| compound | symmetry | method | r2SCAN gap with the coupling [eV] |
|---|---|---|---|
| YScH<sub>2</sub>C<sub>2</sub>N<sub>4</sub> | No. 92 | ML-r2SCAN + SOC | 3.57 |